ML-HSE06 predicts that H vacancy in NH4VBr3 in P63 (remark: further charges may be stable) has an acceptor ionization energy (0/1-) of 1.47 eV. ML-HSE06 predicts that La substituting for Ga in triclinic Ga27As26N in P1 (remark: further charges may be stable) has an acceptor ionization energy (0/1-) of 1.38 eV. ML-HSE06 gives N substituting for S in trigonal GeS2 in P3_121 (remark: further charges may be stable) an acceptor ionization energy (0/1-) of 1.28 eV. ML-HSE06 predicts that a Ga antisite on the Sn site in orthorhombic Ga4SnO7 in Pmn2_1 (remark: further charges may be stable) has an acceptor ionization energy (0/1-) of 2.57 eV.